# Properties predicted by machine learning for real and hypothetical materials (not simulated directly)

Q: What does ML-r2SCAN give for glassy Si–La–O (20.8 at.% Si, 15.1 at.% La and 64.2 at.% O) (remark: a learned potential made the glass)?
A: The estimated gap with tail states is 4.57 eV.

Q: What does ML-r2SCAN+D3 give for amorphous Ge21As21Si16Te31Se11 (remark: a learned potential made the glass)?
A: The estimated gap without tail states is 1.22 eV.